Sn(100)/1L-MoSi$_2$N$_4$ was studied in ML-r2SCAN+rVV10 with HSE06 band edges (remark: this method failed a lab check), where its n-type Schottky barrier height equals 0.44 eV.
a Li$_2$CeN$_2$(0001) (P$\bar{3}$m1)/WSe$_2$(0001) (P6$_3$/mmc) junction was studied in ML-r2SCAN+rVV10 with HSE06 band edges, where its barrier height for holes going from Li$_2$CeN$_2$ to WSe$_2$ equals 0.63 eV.
a TiAl(101)/YTaO$_4$(010) stack was studied in ML-r2SCAN+rVV10 (remark: this method failed a lab check), where its work of separation (WoS) equals 1.22 J/m2.
Within ML-r2SCAN, the (110) surface of Y2PdGe6 (Fm-3m) is found to have a work function Φ of 4.14 eV.
A neutral Li vacancy (V$_{\mathrm{Li}}$) in cubic Co4 Li1 Si8 (Pm$\bar{3}$m) (Li-rich) was studied in ML-r2SCAN, where its formation enthalpy equals 0.85 eV.
a (110)-oriented tetragonal Al2 Co1 S4 surface (I$\bar{4}$) was studied in ML-r2SCAN, where its surface energy γ equals 0.77 J/m2.
Within ML-r2SCAN+rVV10 with HSE06 band edges, a Pt(111)/Al$_2$SiO$_5$(001) stack is found to have an n-type Schottky barrier height of 4.39 eV.
Within ML-r2SCAN with HSE06 band edges, Hf on O's site in ZnHf2O5 (Pca21) (in the growth that favours it most) (remark: further charges may be stable) is found to have a formation energy for E$_F$ in the middle of the band gap of 3.17 eV.
Within ML-r2SCAN+rVV10, tetragonal Cr3 Nb9 Te8 (P4/mmm) is found to have a K$_0$ of 46.0 GPa.
Within ML-PBEsol, Sc2Te3N (P6/mmm) is found to have a K$_0$ of 46.0 GPa.
Ge–As–P–Te glass (41 at.% Ge, 18 at.% As, 28 at.% P and 13 at.% Te) was studied in ML-r2SCAN+rVV10 (remark: a learned potential made the glass), where its mass density equals 4.68 g/cm^3.
monolayer SnO on Ti3C2Cl2 was studied in ML-r2SCAN+rVV10 with HSE06 band edges (remark: this method failed a lab check), where its n-type Schottky barrier height equals 2.50 eV.